Machine-learning estimates, not calculations

beta-Ga2O3, Zn atom occupying a Ga site beside a Ni_Ga substitution | ML-HSE06 | energy lowering upon pairing, Ni_Ga(+1) + Zn_Ga(+1) → Ni_Ga–Zn_Ga(+2): 0.16 eV
HfO2 (Pca21), Mo_Hf-F_i pair | surrogate HSE06 | binding energy of the pair in charge state -4: -0.08 eV
4H-SiC, Cu on the Si site paired with substitutional Se on the Si sublattice | ML-HSE06 | stabilization energy of the pair in Cu_Si(-1) + Se_Si(+2) → Cu_Si–Se_Si(+1): 1.23 eV
orthorhombic Si2N2O, F on N's site next to interstitial Cl | ML-estimated HSE06 | binding energy for all-neutral constituents: 2.8 eV